β-Al0.75In0.5Ga0.75O3/β-Al1.25Ga0.75O3 grown on β-Ga2O3(−201) by an ML model of a dielectric-dependent hybrid + spin-orbit coupling (remark: this method failed a lab check) → electron barrier from the first layer into the second 0.83 eV
Rb5P4S2 (space group P-3m1), (0001) facet by ML-r²SCAN → surface energy 0.18 J/m²
GaAs0.875Sb0.125/Zn0.1875Mg0.8125S on GaAs(110) by ML-HSE06 + spin-orbit coupling (remark: this method failed a lab check) → hole barrier from the first layer into the second 2.52 eV
La6Zn3Ga10 (space group R-3m), (10-17) facet by ML-r²SCAN → surface energy 1.01 J/m²
MgGa2Ba2 (space group P-3m1) by ML-r²SCAN → shear modulus 13.3 GPa
melt-quenched amorphous Si0.82Sr0.1Ti0.08O1.38N0.35 by ML-r²SCAN (remark: a learned potential made the glass) → predicted gap with tail states 2.41 eV
CdGaICl4 (space group C2/m), (110) surface by ML-r²SCAN+rVV10 → ionization potential 7.22 eV
SrSnO3/LaScO3 on SrTiO3(001) by an ML model of a dielectric-dependent hybrid + spin-orbit coupling (remark: this method failed a lab check) → hole barrier from the first layer into the second -0.84 eV
melt-quenched amorphous HfO2-Al2O3-Ta2O5 (molar ratio 59.2:22.5:18.3) by ML-r²SCAN (remark: a learned potential made the glass) → static dielectric constant 15.6
single-layer MoS2 in contact with Zr(0001) by ML-r²SCAN+rVV10 → unrelaxed work of separation 3.04 J/m²
melt-quenched amorphous SiO2-Ta2O5 (molar ratio 83.7:16.3) by ML-r²SCAN (remark: a learned potential made the glass) → formation energy -2.92 eV/atom
InTaO (space group P4/nmm) by ML-r²SCAN → predicted band gap 0.00 eV